Predictions of a model fitted to DFT (not first-principles results):

With ML-PBEsol, we obtain for ordered Ca4Hf0.5Zr0.5Se5 (Amm2) a Young's modulus E of 96 GPa. Calculations on SrSnGeO5 (C2/c) (at T = 300 K) with ML-r2SCAN yield a specific-heat-weighted anharmonic phonon linewidth in percent of frequency of 2.5. With ML-r2SCAN, we obtain for intermetallic BaLa5In3 (P-3m1) a density of states at the Fermi level of 0.7 per eV per atom. Calculations on Sc2PdSi (Amm2) with ML-r2SCAN yield an imaginary dielectric function ε2 (interband only) at 3 eV of 10. With ML-r2SCAN, we obtain for intermetallic RhPdPt4 (Imm2) a second-order elastic constant C13 of 186 GPa. With ML-r²SCAN shifted to the HSE06 gap, we obtain for Sr3CaMg2O5S2 (I-4m2) an absorption threshold for vertical transitions at α = 1 μm⁻¹ of 4.0 eV. Calculations on ordered ScHf1.5Ti0.5P3 (C2/m) with ML-r2SCAN yield a minimum reflectance of the dip of 36 %. Calculations on Ba2NiIn6 (P-3m1) with ML-r2SCAN yield a spectral reflectance R(λ) at 450 nm of 55 %. Calculations on GaO(MnO4) (C2/c) with ML-r²SCAN and HSE06 yield a n_max − n_min of 0.29. With ML-r²SCAN+rVV10, we obtain for the (111) surface of Sr2BaGeTe4 (P2/m) a mean in-plane tensile surface stress of 0.3 N/m. With ML-r2SCAN, we obtain for intermetallic MnPdSn (F-43m) a formation energy with SOC of -0.4 eV per atom. Calculations on Ba3ZrTi4O13 (Cc) with ML-r2SCAN yield a hole density-of-states effective mass of 6 m0. Calculations on In0.1875Al0.125Ga0.6875As/ZnS0.6875Se0.125Te0.1875 on Si0.3125Ge0.6875(001) with ML-HSE06+SOC yield a predicted Eg(ZnS0.6875Se0.125Te0.1875) of 2.2 eV. Calculations on Pd2Ag (I4/mmm) with ML-r2SCAN yield a Poisson's ratio of 0.36. With ML-r2SCAN, we obtain for intermetallic YNi5Zn7 (Imm2) a spectral reflectance R(λ) at 450 nm of 55 %. With ML-r²SCAN+rVV10, we obtain for lanthanum sodium gallium selenide (La2NaGaSe5) (Cmc2_1) a vibrational free energy at 200 K of -5 meV/atom. With ML-r2SCAN, we obtain for intermetallic Rb3ZrPb4 (Cmcm) a cohesive energy (E_coh) of 2.6 eV per atom. With ML-r2SCAN, we obtain for GeRh2GaSn (Pc) a lowest bare plasma energy over all polarisations of 2.6 eV. With ML-r2SCAN, we obtain for CaCuGe3 (I4mm) a first moment of the normalized phonon density of states of 144 cm^-1. Calculations on Cs2ZnBr4 (P21/c) with ML-r²SCAN+rVV10 yield a slope of Eg versus pressure of 60 meV/GPa. With ML-r2SCAN, we obtain for RuGeTe (Pmn2_1) a hole density-of-states effective mass of 1.5 m0. Calculations on intermetallic Y3Mg3IrCo2 (P-62m) with ML-r2SCAN yield a cohesive energy including spin-orbit coupling of 3.9 eV per atom. With ML-r2SCAN, we obtain for intermetallic Sr4Cu3Al (Pmm2) a second-order elastic constant C13 of 20 GPa. Calculations on V2P4S13 (P-1) with ML-r²SCAN+rVV10 yield a predicted change in band gap per unit volumetric strain of 0.7 eV.